formula & theory & remark & interfacial work of separation [J/m2] \\
\hline
ZrSe2(0001) on a Mg3NF3(100) substrate & ML-r2SCAN+rVV10 & this method failed a lab check & 0.4 \\
SrSe(100) on a PbZrO3(001) substrate & ML-r2SCAN+rVV10 & this method failed a lab check & 1.3 \\
Sr3P2O8(0001) on a SbI3(0001) substrate, lattice match 2 & ML-r2SCAN+rVV10 & this method failed a lab check & 0.2 \\
Ba3P2O8(0001) on a HgIn(11-20) substrate & ML-r2SCAN+rVV10 & this method failed a lab check & 0.4 \\
Pm-3m BaSnO3(110) on I-42d CdGeAs2(101), fit 2 & ML-r2SCAN+rVV10 & this method failed a lab check & 0.9 \\
Ibam Ba2ZnAs2(110) on I4mm Pb2ZrTiO6(110) [perovskite (100)] & ML-r2SCAN+rVV10 & this method failed a lab check & 1.2 \\
BaWO4(001) on a LaGaO3(100) substrate & ML-r2SCAN+rVV10 & this method failed a lab check & 1.1 \\
I4/mcm Ba3TiS5(001) on I-42d ZnGeAs2(101) & ML-r2SCAN+rVV10 & this method failed a lab check & 0.7 \\
WTe2(001) on a BeS(110) substrate & ML-r2SCAN+rVV10 & this method failed a lab check & 0.2 \\
Pm-3m PrMg(100) on Ama2 Sr2SnS4(010) & ML-r2SCAN+rVV10 & this method failed a lab check & 2.6 \\
VP(10-10) on a Pt(111) substrate, lattice match 3 & ML-r2SCAN+rVV10 & this method failed a lab check & 3.8 \\
hexagonal La(0001) on a Ta(100) substrate & ML-r2SCAN+rVV10 & this method failed a lab check & 2.7 \\